Rough figures, taken from calculations and perturbed at random

| Crystal | Case | Functional | E(+2/+1) − E_VBM [eV] |
|---|---|---|---|
| sinoite (Si2N2O) | N_O-V_O pair | approximate HSE06 | 1.2 |